Predictions of a model fitted to DFT for real and hypothetical materials (not simulated directly)

## Ca3AgZn (P21/c)
ML-r2SCAN results
cohesive energy: 2.30 eV atom⁻¹